Estimates from a network trained on simulations for materials that may not exist (not calculations)

At the ML-DFT-r2SCAN level, the (001) surface of CaMg3Pd6Se4O9 (I4/mmm) shows a workfunction of 5.50 eV. At the ML-DFT-r2SCAN level, PdAuBi2(10-11) surface (P-3m1) shows a workfunction of 4.34 eV. At the ML-DFT-r2SCAN level, Ca2CrMoO6(112) surface (I4/m) shows a workfunction of 4.20 eV. According to ML-DFT-r2SCAN, Mg2Ti2C(0001) surface (P-3m1) has a workfunction of 4.08 eV. According to ML-DFT-r2SCAN, CsNaSn(0001) surface (P-3m1) has a workfunction of 1.65 eV. At the ML-DFT-r2SCAN level, Rh3Nb4(111) surface (Pnma) shows a workfunction of 4.01 eV. At the ML-DFT-r2SCAN level, GaW4Se8(100) surface (F-43m) shows a workfunction of 4.86 eV. According to ML-DFT-r2SCAN, CuAgSr2(211) surface (Fm-3m) has a workfunction of 2.57 eV.